Estimates for ideal, clean interfaces

| compound | method | remark | work of separation [J/m²] |
|---|---|---|---|
| CuAl(001) on top of CuInTe2(001) | estimated r2SCAN+rVV10 | this method failed a lab check: work of separation | 1.56 |
| Pt2Si(112) on top of RuB2(110) | estimated r2SCAN+rVV10 | - | 3.39 |